Surrogate-model predictions for materials that may not exist (not simulated directly)

1. ordered CaMgAl$_{1.5}$Ga$_{1.5}$Pd [P6/mmm]: ML-DFT (r2SCAN) ΔE$_f$ -0.54 eV per atom
2. Ba2 Ga1 Ge3 [Fmmm]: ML-DFT (r2SCAN) ΔE$_f$ -0.59 eV per atom
3. IrO3 [R-3c]: ML-r2SCAN+U ΔE$_f$ -0.61 eV per atom
4. Ni7 Sb1 Te1 [P4mm]: ML-DFT (r2SCAN) ΔE$_f$ -0.03 eV per atom
5. Mn1 Ni1 Sc6 [Amm2]: ML-DFT (r2SCAN) ΔE$_f$ -0.07 eV per atom
6. BaBi2CoO2(PO4)2 [P21/c]: ML-r2SCAN+U ΔE$_f$ -2.28 eV per atom
7. Sc4NiPt2Zn [R-3m]: ML-DFT (r2SCAN) ΔE$_f$ -0.90 eV per atom
8. As3 Ba1 Ca1 O17 P3 [C2/c]: ML-r2SCAN+rVV10 ΔE$_f$ -2.23 eV per atom
9. Al1 Nb1 O9 Sn2 W1 [P3m1]: ML-r2SCAN+D4 ΔE$_f$ -2.33 eV per atom
10. In2 Rh3 Zn2 [C2/m]: ML-DFT (r2SCAN) ΔE$_f$ -0.39 eV per atom
11. Co3 Ga1 Ir7 Si8 Y6 [P2]: ML-DFT (r2SCAN) ΔE$_f$ -0.98 eV per atom
12. Al3 Ru1 Sc1 [Pm$\bar{3}$m]: ML-DFT (r2SCAN) ΔE$_f$ -0.66 eV per atom
13. La3 Sb4 Te4 Y1 [Pm]: ML-r2SCAN+rVV10 ΔE$_f$ -1.41 eV per atom
14. C14Br8CoN8 [Cc]: ML-r2SCAN+rVV10 ΔE$_f$ 0.25 eV per atom
15. Ag2GaAl3 [P63/mmc]: ML-DFT (r2SCAN) ΔE$_f$ 0.03 eV per atom
16. Cl9 Li1 Rb3 Sc2 [P$\bar{3}$m1]: ML-r2SCAN+rVV10 ΔE$_f$ -2.40 eV per atom